Predictions of a model fitted to DFT for possibly hypothetical materials.

Nd4ScTe12Pd5Rh2 in P-4m2 by ML-r2SCAN => bulk modulus 74 GPa
HgK<sub>3</sub>Pd<sub>8</sub> in #194 by ML-r2SCAN => bulk modulus 81 GPa